A fitted model's guesses:

- glassy S-Si-Sb (19 at.% Si and 10 at.% Sb, balance S): ML-r2SCAN+D3 (remark: a learned potential made the glass) formation energy -0.40 eV atom⁻¹
- SrSb2F8 (space group P321), (10-10) surface: ML-r2SCAN+rVV10 ionization energy 7.46 eV
- Ti2AlC/Ge (111) Schottky junction: ML-r2SCAN with HSE06 band edges (remark: this method failed a lab check) Schottky barrier Φn 0.47 eV
- glassy titanium magnesium silicon oxide (Ti0.62Mg0.29Si0.09O1.71): ML-r2SCAN+rVV10 (remark: a learned potential made the glass) mass density ρm 3.59 g/cm^3
- Co5Se8(11-1) surface (space group C2/m, #12): ML-BEEF-vdW, on RPBE's structures OH adsorption energy (BEEF-vdW) 0.66 eV
- CsK2CuS2(100) surface (space group Pnnm, #58), from the bulk band edges: ML-r2SCAN ionization energy 2.57 eV
- Ca4Ta2O9 (space group P2_1/c, #14), W on the Ta site: ML-r2SCAN with HSE06 band edges (remark: further charges may be stable) trap level Et − Ev (−/0) 4.62 eV
- Sr3MgTiN4 (space group Pnna, #52): ML-r2SCAN predicted VBM–CBM gap 2.24 eV
- Al (space group Im-3m), neutral Al vacancy, Al-rich: ML-r2SCAN formation energy E_f 0.53 eV
- hexagonal WS2 (0001) on top of tetragonal NbAs (001): ML-r2SCAN+rVV10 (remark: this method failed a lab check) work of separation W_sep 1.84 J m⁻²
- cubic Rb2S (110) on top of GeO2 (01-11) [P3_221], lattice match 2: ML-r2SCAN+rVV10 (remark: this method failed a lab check) work of separation W_sep 1.17 J m⁻²
- CuReO4 (space group P3_121, #152): ML-PBEsol+U, on the structure from r2SCAN+U clamped-ion dielectric permittivity ε(∞) 4.03
- AuGa2 on c-BN(001): ML-r2SCAN interfacial energy γ 4.33 J m⁻²
- HfF4·3H2O (space group P21/c): ML-r2SCAN+rVV10 incompressibility 31.6 GPa
- Os (0001)/Y2O3 (110) interface: ML-r2SCAN+rVV10 with HSE06 band edges Schottky barrier Φn 2.54 eV
- NaVO2F2 (space group P2_1, #4), I on the O site: ML-DD-RSH-CAM (remark: further charges may be stable) trap level Et − Ev (0/+) 2.96 eV
- melt-quenched amorphous Co-Si-Mo (12 at.% Si and 11 at.% Mo, balance Co): ML-r2SCAN (remark: a learned potential made the glass) formation energy 0.06 eV atom⁻¹
- Sc2TlS4 (space group Fd-3m): ML-r2SCAN free-carrier plasma frequency 2.09 eV
- Zn2NiPtSb2 (space group Pm): ML-HSE06 predicted VBM–CBM gap 0.00 eV
- IrAgAu2 (space group Cmcm, #63): ML-r2SCAN incompressibility 166 GPa
- TiCu/4H-SiC (000-1) Schottky junction: ML-r2SCAN with HSE06 band edges (remark: this method failed a lab check) Schottky barrier Φn 1.04 eV
- Hf/diamond (100) Schottky junction: ML-r2SCAN with HSE06 band edges (remark: this method failed a lab check) Schottky barrier Φn 3.83 eV
- Ba2Mg4Sn3Bi (space group P-4m2, #115): ML-r2SCAN incompressibility 39.5 GPa
- BePdCl6 (space group P1): ML-HSE06 predicted VBM–CBM gap 2.09 eV